Cs3Ga3Te2O12 (Ia-3d) was studied in ML-r2SCAN, where its bulk modulus equals 109 GPa.